Estimates from a network trained on simulations for real and hypothetical materials (not simulated directly).

With ML-r2SCAN, we obtain for orthorhombic strontium rhodium iridium boride (Sr2RhIr4B4) in Fmmm a cohesive energy E_c including the spin-orbit interaction of 6.0 eV atom⁻¹.
Calculations on monoclinic C7H7Cl2N in P21/c with ML-r2SCAN+rVV10 yield a cohesive energy E_c including the spin-orbit interaction of 4.7 eV atom⁻¹.
With ML-r2SCAN, we obtain for monoclinic niobium beryllium silicide (NbBe3Si2) in C2/m a cohesive energy E_c including the spin-orbit interaction of 4.7 eV atom⁻¹.
Calculations on Pt6Bi2Sn3B2 in P-62m with ML-r2SCAN yield a cohesive energy E_c including the spin-orbit interaction of 4.6 eV atom⁻¹.
With ML-r2SCAN+rVV10, we obtain for Sr7Zn7FeBiAu14 in C2 a cohesive energy E_c including the spin-orbit interaction of 3.4 eV atom⁻¹.
Calculations on tetragonal Sc-Zn-In compound Sc2Zn3In in P42/mcm with ML-r2SCAN yield a cohesive energy E_c including the spin-orbit interaction of 2.8 eV atom⁻¹.
Calculations on Y3Th4ScBi3AuC4 in P3m1 with ML-r2SCAN yield a cohesive energy E_c including the spin-orbit interaction of 5.6 eV atom⁻¹.
Calculations on trigonal manganese ruthenium telluride (Mn2RuTe6) in P-31m with ML-r2SCAN+rVV10 yield a cohesive energy E_c including the spin-orbit interaction of 3.3 eV atom⁻¹.